| compound | symmetry | theory | result |
|---|---|---|---|
| tetragonal Ca1 Pt2 Zr1 | P4/mmm | ML-r2SCAN, from the Fermi surface | mean intraband plasma frequency 5.32 eV |
| monoclinic Ag1 Ga11 In1 | C2/m | ML-DFT (r2SCAN) | plasma frequency ω$_p$ 6.74 eV |
| orthorhombic Au1 Co2 Sc3 Se4 | Ibam | ML-DFT (r2SCAN) | intraband plasma energy at the r2SCAN level 0.98 eV |
| Lu3AsS2 | Immm | ML-r2SCAN+rVV10 | plasma frequency ω$_p$ 5.62 eV |
| tetragonal As3 Sb1 Sn2 | I4/mmm | ML-DFT (r2SCAN) | plasma frequency ω$_p$ 8.57 eV |
| monoclinic Au8 B1 Ga2 | C2/m | ML-DFT (r2SCAN) | plasma frequency ω$_p$ 5.46 eV |
| orthorhombic Ca2 Pd4 Sn3 | Cmce | ML-DFT (r2SCAN) | plasma frequency ω$_p$ 3.86 eV |
| orthorhombic Cu1 Zr1 | Cmcm | ML-DFT (r2SCAN) | plasma frequency ω$_p$ 3.30 eV |